compound	symmetry	system	functional	electron affinity [eV]
NaPtF5	C2/c	(010) surface, from the bulk band edges	ML-hybrid DFT (HSE06)	6.10
Sr₂MgAl₂As₄(20-1) slab	C2/m, No. 12	from the bulk band edges	ML-r2SCAN+rVV10	2.94
Ca₃Hf₃WN₈(10-11) slab	R-3m, No. 166	from the bulk band edges	ML-hybrid DFT (HSE06)	2.40
cadmium orthogermanate(110) slab	Pnna, No. 52	from the bulk band edges	ML-DFT (r2SCAN)	5.29